Estimated by a model fitted to DFT

monoclinic HfO2 (P21/c), 1NN complex of a single O interstitial with a vacancy on the Hf sublattice | ML-HSE06 | binding energy of the pair in charge state -6: -0.61 eV